Machine-learning estimates, not calculations

Within ML-HSE06, the C_O-Ni_i complex in hexagonal La2O3 is found to have a pair binding energy at total charge +1 of 1.26 eV.
Si occupying one C site paired with Sn substituting for C at nearest-neighbour distance in diamond was studied in ML-predicted HSE06, where its pair binding energy for a Fermi level at the valence band's top equals -1.79 eV.
Br atom at an interstitial site in charge state +3 in cubic BN was studied in ML-estimated r2SCAN, where its activation energy for migration equals 3.56 eV.
The +1 state of substitutional P on the O sublattice diffusing with a O vacancy in wurtzite ZnO was studied in ML-estimated r2SCAN, where its migration barrier equals 1.78 eV.
Within surrogate HSE06, the nearest-neighbour configuration of Br substituting for O and Te substituting for O in cassiterite (SnO2) (remark: shallow levels aren't counted) is found to have a (+5/+3) level measured from the valence band maximum of 0.35 eV.
Fe on Ge's site next to interstitial O in argutite (GeO2) was studied in estimated HSE06, where its fixed-charge binding energy (q = +1) equals 0.82 eV.
Within ML-HSE06, substitutional Ca on the Al site with a single Fe atom replacing Al as its nearest neighbour in wurtzite AlN (P63mc) is found to have a stabilization energy of the pair in Ca_Al(-1) + Fe_Al(-1) → Ca_Al–Fe_Al(-2) of -0.43 eV.
A complex of an aluminum atom occupying a zirconium site and arsenic replacing an oxygen atom in Hf0.5Zr0.5O2 in hafnia's polar orthorhombic form, with Hf and Zr in alternate (001) planes was studied in ML-estimated HSE06 (remark: shallow levels aren't counted), where its ε(+4/+2) above the valence band maximum equals 2.17 eV.
I on As's site next to Te on As's site in CuAu-I ordered InGaAs2 (P-4m2) (an ordered alloy) was studied in ML-estimated HSE06, where its neutral binding energy equals -0.59 eV.
N in place of one C atom beside Bi substituting for C in 4H-SiC was studied in ML-predicted HSE06 (remark: shallow levels aren't counted), where its energy of the +2/0 transition below the conduction band bottom equals 1 eV.
Within ML-predicted HSE06, F on the As sublattice and one K atom in an interstitial position side by side in zinc-blende GaAs (F-43m) is found to have a binding energy associated with F_As(+2) + K_i(+1) → F_As–K_i(+3) of -0.25 eV.
Within ML-estimated HSE06, the nearest-neighbour pair of Ni at an interstitial site and the Mg-on-Hf substitution in monoclinic HfO2 (P21/c) is found to have a binding energy for Mg_Hf(-2) + Ni_i(+2) → Mg_Hf–Ni_i(0) of 1.94 eV.
Nb replacing a Ti atom next to Sr in place of one Ti atom in anatase TiO2 was studied in surrogate HSE06, where its binding energy (positive if they attract) (Fermi level at mid-gap) equals 0.14 eV.
A Ni_i interstitial beside chlorine at an oxygen site in beta-Ga2O3 (C2/m) was studied in surrogate HSE06, where its complex binding energy, Cl_O(+1) + Ni_i(0) → Cl_O–Ni_i(+1) equals 0.08 eV.
Within ML-HSE06, K on Zr's site next to interstitial O in monoclinic ZrO2 (P21/c) (remark: shallow levels aren't counted) is found to have a 0/-1 thermodynamic level (from VBM) of 1.27 eV.
Within ML-predicted HSE06, Hf substituting for Ga adjacent to the F interstitial in zinc-blende GaP (F-43m) (remark: shallow levels aren't counted) is found to have a location of ε(+2/0) above the valence band edge of 0.03 eV.
Within estimated HSE06, the Mn_In-Zn_In pair in bixbyite In2O3 is found to have a binding energy of the +2 complex of 0.4 eV.
Carbon migration by the interstitial mechanism in MgO (Fm-3m) (rock-salt, charge -2) was studied in ML-predicted HSE06, where its long-range migration barrier equals 2.27 eV.
Within ML-estimated HSE06, interstitial oxygen diffusion in Si3N4 (P63/m) (β-phase, charge +2) is found to have a migration barrier of 1.62 eV.
Within ML-estimated HSE06, a complex of C at an O site and a H interstitial in α-BeO (remark: shallow levels aren't counted) is found to have a +1/0 level relative to the VBM of 2.32 eV.
Within ML-HSE06, Te on O's site next to interstitial O in α-quartz SiO2 (remark: shallow levels aren't counted) is found to have a ε(+2/+1) − E_V of 0.89 eV.
Within ML-HSE06, the 1NN complex of a vacant Si site with one Al atom in place of a host Ge atom in zinc-blende SiGe (F-43m) (an ordered alloy) (remark: shallow levels aren't counted) is found to have a location of ε(-1/-2) above the valence band edge of 0.77 eV.
Within ML-predicted HSE06, Mg substituting for Sn next to Mg at a site normally held by Sn in litharge-type SnO (remark: shallow levels aren't counted) is found to have a ε(0/-2) above the valence band maximum of 0.44 eV.
Within surrogate HSE06, Li on the Ga sublattice in the first coordination shell of Ta at a site normally held by Ga in wurtzite GaN (P63mc) is found to have a binding energy (positive if they attract) (between neutral defects) of 5.93 eV.